Surrogate-model predictions (not first-principles results):

Calculations on Co5SiP2 (space group Pbam) with ML-r2SCAN yield a reflectance at 633 nm of 54 %.